Formula; Space group; Theory; Energy of formation [eV per atom]
Na2NiO2; I4/mmm; ML-r2SCAN+U; -1.33